crystal	symmetry	functional	result
RbLiPoCl6	#149	ML-HSE06	predicted band gap 4.49 eV
Sm2Ti2O7	P21	ML-r2SCAN+U, with HSE06's ε∞	static k value 41.6